crystal	space group	case	method	workfunction [eV]
Sr2Cu2Zn	C2/m	(001) surface	ML-DFT-r2SCAN	2.55